Estimated by a model fitted to DFT

| crystal | method | remark | work of separation [J m-2] |
|---|---|---|---|
| ZrN(100) (Fm-3m) covered by Pd$_{3}$S(111) (Cmcm) | ML-predicted r2SCAN+rVV10 | - | 2.77 |
| Rb$_{2}$PtC$_{2}$(11-20) (P-3m1) covered by Sr$_{2}$Si(100) (Pnma) | ML-predicted r2SCAN+rVV10 | - | 0.74 |
| Cr$_{3}$C$_{2}$(001) (Pnma) covered by LuIr$_{2}$(110) (Fd-3m) | ML-predicted r2SCAN+rVV10 | - | 4.67 |
| ZrAl$_{3}$(101) (I4/mmm) covered by RuAl(100) (Pm-3m) | ML-predicted r2SCAN+rVV10 | - | 5.48 |
| V$_{3}$B$_{2}$(110) (P4/mbm) covered by SrPd$_{5}$(10-10) (P6/mmm) | ML-predicted r2SCAN+rVV10 | - | 4.85 |
| Ca$_{3}$WO$_{6}$(10-1) (P2$_{1}$/c) covered by VB$_{2}$(10-11) (P6/mmm) | ML-predicted r2SCAN+rVV10 | this method failed a lab check: work of separation | 1.25 |
| CaCrO$_{4}$(110) (I4$_{1}$/amd) covered by LaMg$_{2}$(111) (Fd-3m) | ML-predicted r2SCAN+rVV10 | this method failed a lab check: work of separation | 3.26 |
| Bi$_{2}$Ir$_{2}$O$_{7}$(110) (Fd-3m) covered by MnSb(10-10) (P6$_{3}$/mmc) | ML-predicted r2SCAN+rVV10 | - | 2.04 |
| ZrRh$_{3}$(110) (Pm-3m) covered by Nb(110) (Im-3m) | ML-predicted r2SCAN+rVV10 | - | 4.99 |
| TiSi$_{2}$(010) (Fddd) covered by PtSe$_{2}$(0001) (P-3m1) | ML-predicted r2SCAN+rVV10 | - | 0.87 |
| KN$_{3}$(001) (I4/mcm) covered by CdZnTe$_{2}$(001) (P-4m2) [zincblende (100)] | ML-predicted r2SCAN+rVV10 | - | 0.39 |
| Fm-3m Ni(100) on P4/mmm TaRu(101) | ML-predicted r2SCAN+rVV10 | - | 4.94 |
| Ru(0001) (P6$_{3}$/mmc) covered by TaAs(001) (I4$_{1}$md) | ML-predicted r2SCAN+rVV10 | - | 5.78 |
| Fm-3m Ag(111) on R-3c NdAlO3(10-14) | ML-predicted r2SCAN+rVV10 | this method failed a lab check: work of separation | 0.81 |
| Cu$_{2}$SiSe$_{3}$(010) (Cc) covered by CuGaSe$_{2}$(110) (I-42d) | ML-predicted r2SCAN+rVV10 | - | 1.15 |
| Ni$_{2}$Si(100) (Pnma) covered by MoSi$_{2}$(001) (I4/mmm) | ML-predicted r2SCAN+rVV10 | - | 4.33 |
| Si$_{2}$CN$_{4}$(100) (Aea2) covered by In(001) (I4/mmm) | ML-predicted r2SCAN+rVV10 | this method failed a lab check: work of separation | 0.96 |
| CuRhO$_{2}$(10-14) (R-3m) covered by Co$_{2}$Si(101) (Pnma) | ML-predicted r2SCAN+rVV10 | this method failed a lab check: work of separation | 3.28 |
| Ge$_{2}$ON$_{2}$(110) (Cmc2$_{1}$) covered by La(0001) (P6$_{3}$/mmc) | ML-predicted r2SCAN+rVV10 | this method failed a lab check: work of separation | 3.16 |
| LaGaO$_{3}$(001) (Pnma) covered by Ba$_{2}$MgWO$_{6}$(100) (Fm-3m) | ML-predicted r2SCAN+rVV10 | - | 1.54 |
| GaSe(0001) (P-6m2) covered by Cd(0001) (P6$_{3}$/mmc) | ML-predicted r2SCAN+rVV10 | this method failed a lab check: work of separation | 0.36 |
| P-4m2 Ga2AsP(112) [zincblende (110)] on Pnma CaTiO3(100) | ML-predicted r2SCAN+rVV10 | - | 1.27 |
| Nb$_{6}$C$_{5}$(110) (C2/m) covered by ScGe(001) (Cmcm) | ML-predicted r2SCAN+rVV10 | - | 2.94 |
| Sr(001)/TiAl-terminated antiperovskite-type Ti$_{3}$AlN(111) | ML-predicted r2SCAN+rVV10 | this method has passed no lab check, and failed one on pairs that react | 1.63 |